ML-r2SCAN meta-GGA predicts that LiCdGaO₃ [P1̄, #2] has a predicted VBM–CBM gap of 2.16 eV.